Estimates, from a fitted model

Columns: ML-estimated total thermal conductivity [W/(m K)]; ML-estimated bulk modulus K [gigapascals]; ML-estimated highest Γ-point phonon frequency [cm⁻¹]
Nb2In4S9 is 1.34, 36.7, 403
GeHfS4 is 2.11, 43.8, 428
R3m InS3Tl3 is 0.51, 22.2, 299
MnBiSeO is 1.79, 55, 394
NaTeAg is 0.61, 32.5, 159
RbCa0.25Ba0.75F3 is 1.24, 40.9, 381
SrBeBiS3F is 0.98, 45.4, 641
AsPS is 4.21, 14.0, 504